These calculated values have been blurred a little, so none is exact.

Using approximate r²SCAN+rVV10 with HSE06 band edges, we find that the valence band step from MoSTe to WSeS for a bilayer with MoSTe on top of WSeS (remark: this method failed a lab check: barrier for holes) is -1.45 eV.
Within approximate r²SCAN+rVV10 with HSE06 band edges, the valence band step from PdS₂ to MoSeS for a bilayer with PdS₂ on top of MoSeS (remark: this method failed a lab check: barrier for holes) comes to about 0.10 eV.
Within the approximate r²SCAN+rVV10 with HSE06 band edges approximation, the valence band step from HfSeS to PdS₂ for a bilayer with HfSeS on top of PdS₂ (remark: this method failed a lab check: barrier for holes) takes the value -0.08 eV.
If you need the valence band step from Mo₀.₇₅W₀.₂₅Se₂ to WSTe for Mo0.75W0.25Se2 on WSTe (remark: this method failed a lab check: barrier for holes), approximate r²SCAN+rVV10 with HSE06 band edges gives about 0.55 eV.
With exchange and correlation described by approximate r²SCAN+rVV10 with HSE06 band edges, the valence band step from GaTe to BiTeI for GaTe on BiTeI (remark: this method failed a lab check: barrier for holes) is -1.02 eV.
Q: What is the approximate r²SCAN+rVV10 with HSE06 band edges valence band step from LaOBr to Bi₂Se₃ for a bilayer with LaOBr on top of Bi₂Se₃ (remark: this method failed a lab check: barrier for holes)? A: about 1.33 eV.
In the approximate r²SCAN+rVV10 with HSE06 band edges description of a bilayer with MoSe₂ on top of MoS₂ (remark: this method failed a lab check: barrier for holes), the valence band step from MoSe₂ to MoS₂ is -0.51 eV.
Here the valence band step from PtS₂ to BiBrTe for a bilayer with PtS₂ on top of BiBrTe (remark: this method failed a lab check: barrier for holes) is given by approximate r²SCAN+rVV10 with HSE06 band edges as about 0.81 eV.
Modelling a bilayer with HfNCl on top of W₀.₅Mo₀.₅Te₂ (remark: this method failed a lab check: barrier for holes) with approximate r²SCAN+rVV10 with HSE06 band edges, one finds that the valence band step from HfNCl to Mo₀.₅W₀.₅Te₂ is 2.7 eV.
The approximate r²SCAN+rVV10 with HSE06 band edges result for the valence band step from InSe to WSeS of a bilayer with InSe on top of WSeS (remark: this method failed a lab check: barrier for holes) is 1.24 eV.
The approximate r²SCAN+rVV10 with HSE06 band edges functional places the valence band step from BN to PtO₂ for a bilayer with BN on top of PtO₂ (remark: this method failed a lab check: barrier for holes) at -1.8 eV.
For a bilayer with MoSeTe on top of W₀.₂₅Mo₀.₇₅S₂ (remark: this method failed a lab check: barrier for holes), we find the approximate r²SCAN+rVV10 with HSE06 band edges valence band step from MoSeTe to Mo₀.₇₅W₀.₂₅S₂ to be about -1.48 eV.
Approximate r²SCAN+rVV10 with HSE06 band edges predicts the valence band step from PtTe₂ to Mo₀.₇₅W₀.₂₅S₂ for a bilayer with PtTe₂ on top of W₀.₂₅Mo₀.₇₅S₂ (remark: this method failed a lab check: barrier for holes) to be about -1.24 eV.
Approximate r²SCAN+rVV10 with HSE06 band edges | a bilayer with W₀.₂₅Mo₀.₇₅Se₂ on top of MoSSe (remark: this method failed a lab check: barrier for holes) | valence band step from Mo₀.₇₅W₀.₂₅Se₂ to MoSSe | about -0.04 eV
